Machine-learning estimates for materials that may not exist (not first-principles results).

ML-r2SCAN+rVV10 predicts that C14H12SnInN2O4 in C2/c has a mean electron mass of 7.7 electron masses.
ML-r²SCAN predicts that InGeSbO6 in P42nm has a mean electron mass of 0.230 electron masses.
ML-r2SCAN+rVV10 gives Na2LaAlS4 in I-42m a mean electron mass of 0.85 electron masses.
ML-r2SCAN+rVV10 gives Nd3N2TeBr in Pnma a mean electron mass of 0.97 electron masses.
ML-r²SCAN gives ZrCrCo2Si2 in Pm a mean electron mass of 1.77 electron masses.
ML-r2SCAN+rVV10 gives Ba3PbSe4 in Cmmm a mean electron mass of 0.39 electron masses.
ML-r2SCAN+rVV10 gives C8H6BrNS in Cm a mean electron mass of 4.4 electron masses.
ML-r²SCAN gives Ag8Te3S in P1 a mean electron mass of 0.201 electron masses.